Machine-learning estimates for real and hypothetical materials (not first-principles results).

[ML-r²SCAN] La3Ni9Ru5Si4TiZr2 (P4/mbm): C11 = 259 GPa
[ML-r²SCAN] Zn4HfN4 (zinc hafnium nitride) (Pnnm): C11 = 231 GPa
[ML-r²SCAN+U] Rb2NaCoF6 (rubidium sodium cobalt fluoride) (C2/m): C11 = 74 GPa
[ML-r²SCAN] CaRuB (calcium ruthenium boride) (Imma): C11 = 187 GPa
[ML-r²SCAN] Ir-Nb-Zn compound IrNbZn (P63/mmc): C11 = 369 GPa
[ML-r²SCAN] K3Ga2N3 (potassium gallium nitride) (Cmcm): C11 = 107 GPa
[ML-r²SCAN] Sc4BiS2 (scandium bismuth sulfide) (R-3m): C11 = 124 GPa
[ML-r²SCAN] Mg-Cd-In-Ni compound Mg5Cd5In2Ni8 (P4/mmm): C11 = 145 GPa
[ML-r²SCAN] Co-Rh-Al compound CoRh6Al (P4/mmm): C11 = 343 GPa
[ML-r²SCAN+rVV10] Al7NaS2Se3Te3 (Cc): C11 = 65 GPa
[ML-r²SCAN] Mg8P5 (magnesium phosphide) (Amm2): C11 = 103 GPa
[ML-r²SCAN] CoTiSi3 (cobalt titanium silicide) (P63/mmc): C11 = 307 GPa
[ML-r²SCAN] Pt-Hf compound Pt2Hf3 (R-3m): C11 = 260 GPa
[ML-r²SCAN] Pd4SnH2 (palladium tin hydride) (C2): C11 = 199 GPa
[ML-r²SCAN] Hf-Zn-Ga-Cu compound Hf4ZnGa2Cu (P4/nmm): C11 = 186 GPa
[ML-r²SCAN+rVV10] BrCeMnSe2 (C2/m): C11 = 78 GPa
[ML-r²SCAN] Ba12Ga3FeAu10 (P4/m): C11 = 53 GPa
[ML-r²SCAN] GeSbAs2P2 (Cmc21): C11 = 76 GPa
[ML-r²SCAN] La-Ir-Al compound LaIr2Al (R3m): C11 = 217 GPa
[ML-r²SCAN+U] MnO6Se2Si (P21/c): C11 = 96 GPa
[ML-r²SCAN] ScWSi2 (scandium tungsten silicide) (P42/m): C11 = 285 GPa
[ML-r²SCAN] ClLuMoO4 (C2/m): C11 = 141 GPa
[ML-r²SCAN+rVV10] AgLa4STe2 (P2/m): C11 = 89 GPa
[ML-r²SCAN+rVV10] NaNbS4 (sodium niobium sulfide) (C2/c): C11 = 52 GPa
[ML-r²SCAN] La-Ru-Ir-Rh compound La2RuIrRh4 (Amm2): C11 = 234 GPa
[ML-r²SCAN] Cu6RhSn4Sr3Zn2 (Pmc21): C11 = 118 GPa
[ML-r²SCAN+rVV10] C3H9Cl3GaOAs (Cc): C11 = 16 GPa
[ML-r²SCAN] GeRh2SnSr (I4mm): C11 = 165 GPa
[ML-r²SCAN] Ho-Co-Bi compound Ho5Co2Bi (I4/mcm): C11 = 88 GPa
[ML-r²SCAN] V2GeSb3 (P-4m2): C11 = 202 GPa
[ML-r²SCAN] La-Pd-In-Ga compound La2Pd4InGa3 (P-4m2): C11 = 129 GPa
[ML-r²SCAN] Nb2OsP2 (P4/mnc): C11 = 356 GPa